{"formula": "monoclinic Sr2Au2In", "sg": "C2/c", "xc": "ML-r²SCAN", "700–1350 nm absorption cross section per volume of a sphere in water in the small-particle limit [μm²/μm³]": 5.2}
{"formula": "tetragonal La5NaLi2", "sg": "I4/mmm", "xc": "ML-r²SCAN", "700–1350 nm absorption cross section per volume of a sphere in water in the small-particle limit [μm²/μm³]": 3.9}